Surrogate-model predictions

[surrogate HSE06] anatase titania, diffusion of the Mn_{Ti}-Va_{Ti} complex, 3- charge state: migration barrier = 2.46 eV